GaAs/In₀.₁₂₅Al₀.₈₇₅As₀.₆₈₇₅P₀.₃₁₂₅, (001) orientation, at the in-plane lattice constant of InP by ML-HSE06+SOC (remark: this method failed a lab check) → conduction-band edge of In₀.₁₂₅Al₀.₈₇₅As₀.₆₈₇₅P₀.₃₁₂₅ above that of GaAs 0.33 eV
GaAsP (P fraction 0.125)/ZnCdSe (Zn fraction 0.4375), (001) orientation, at the in-plane lattice constant of GaAs by ML-HSE06+SOC (remark: this method failed a lab check) → conduction-band edge of Zn₀.₄₃₇₅Cd₀.₅₆₂₅Se above that of GaAs₀.₈₇₅P₀.₁₂₅ -0.43 eV
AlGaP (Al fraction 0.5)/InAlP (In fraction 0.25), (110) orientation, at the in-plane lattice constant of GaP by ML-HSE06+SOC (remark: this method failed a lab check) → conduction-band edge of In₀.₂₅Al₀.₇₅P above that of Al₀.₅Ga₀.₅P -0.31 eV
GaAsP (P fraction 0.0625)/In₀.₅Ga₀.₅As₀.₈₁₂₅P₀.₁₈₇₅, (001) orientation, at the in-plane lattice constant of GaP₀.₉₃₇₅Sb₀.₀₆₂₅ by ML-HSE06+SOC (remark: this method failed a lab check) → conduction-band edge of In₀.₅Ga₀.₅As₀.₈₁₂₅P₀.₁₈₇₅ above that of GaAs₀.₉₃₇₅P₀.₀₆₂₅ -0.38 eV
GaAsSb (Sb fraction 0.8125)/In₀.₆₂₅Ga₀.₃₇₅As₀.₁₈₇₅P₀.₈₁₂₅, (001) orientation, at the in-plane lattice constant of GaAs₀.₃₇₅Sb₀.₆₂₅ by ML-HSE06+SOC (remark: this method failed a lab check) → conduction-band edge of In₀.₆₂₅Ga₀.₃₇₅As₀.₁₈₇₅P₀.₈₁₂₅ above that of GaAs₀.₁₈₇₅Sb₀.₈₁₂₅ -0.32 eV
In₀.₁₂₅Al₀.₁₂₅Ga₀.₇₅As/ZnSeTe (Te fraction 0.6875), (001) orientation, at the in-plane lattice constant of In₀.₆₈₇₅Al₀.₃₁₂₅P by ML-HSE06+SOC (remark: this method failed a lab check) → conduction-band edge of ZnSe₀.₃₁₂₅Te₀.₆₈₇₅ above that of In₀.₁₂₅Al₀.₁₂₅Ga₀.₇₅As 0.68 eV
InGaAs (In fraction 0.5)/In₀.₃₇₅Al₀.₂₅Ga₀.₃₇₅As₀.₁₂₅P₀.₈₇₅, (001) orientation, at the in-plane lattice constant of In₀.₀₄₈Ga₀.₉₅₂As by ML-HSE06+SOC (remark: this method failed a lab check) → conduction-band edge of In₀.₃₇₅Al₀.₂₅Ga₀.₃₇₅As₀.₁₂₅P₀.₈₇₅ above that of In₀.₅Ga₀.₅As 0.66 eV
In₀.₀₆₂₅Al₀.₄₃₇₅Ga₀.₅P/GaAsSb (Sb fraction 0.8125), (001) orientation, at the in-plane lattice constant of GaAs by ML-HSE06+SOC (remark: this method failed a lab check) → conduction-band edge of GaAs₀.₁₈₇₅Sb₀.₈₁₂₅ above that of In₀.₀₆₂₅Al₀.₄₃₇₅Ga₀.₅P 0.20 eV